# Approximate values from a learned model for possibly hypothetical materials

Pnma PtGe(011) on P4/mmm FePt(100) | ML-r2SCAN+rVV10 | ΔΦ (film relative to the substrate) 0.39 eV